# ML estimates for possibly hypothetical materials (not calculations)

Calculations on tetragonal SbTeY (P4/nmm) with ML-r2SCAN+rVV10 yield a K0 of 66 GPa.

Calculations on ZnIn8Ga3Ni12 (P42/mmc) with ML-DFT (r2SCAN) yield a K0 of 137 GPa.

Calculations on triclinic K₃La₂Se₆Y (P1) with ML-r2SCAN+rVV10 yield a K0 of 37.1 GPa.

With ML-DFT (r2SCAN), we obtain for cubic Lu₂O₄Zn (Fd3̄m) a K0 of 150 GPa.

With ML-DFT (r2SCAN), we obtain for cubic Fe₉Ir₆Lu₂Pt₆Sb₅ (Pm3̄m) a K0 of 184 GPa.

With ML-DFT (r2SCAN), we obtain for monoclinic Ag₂Au₁₀Cu₂₁Pd₃ (C2/m) a K0 of 156 GPa.

With ML-DFT-PBEsol, we obtain for monoclinic Cu₁₈In₁₇P₃₆V (Pm) a K0 of 87 GPa.

Calculations on tetragonal CoSc₂Zn (P4/mmm) with ML-DFT (r2SCAN) yield a K0 of 88 GPa.

Calculations on CsHgInSe3 (C2/c) with ML-DFT (r2SCAN) yield a K0 of 21.3 GPa.

With ML-r2SCAN+rVV10, we obtain for trigonal FeNiOs₃Rh₄ (P3m1) a K0 of 300 GPa.

With ML-DFT (r2SCAN), we obtain for cubic Ge₂NiO₇Zr (Pm3̄m) a K0 of 233 GPa.

With ML-r2SCAN+rVV10, we obtain for RuSn9S20 (Cmmm) a K0 of 48.2 GPa.